Machine-learning estimates, not calculations

Task: estimate the ML-r2SCAN+rVV10 result for a CuS (0001)/YOF (0001) junction (remark: this method failed a lab check: work of separation).
Answer: W_sep 0.54 J/m^2

Q: What does ML-r2SCAN+rVV10 give for a LuS (100)/Nb5N6 (0001) junction?
A: The W_sep is 1.32 J/m^2.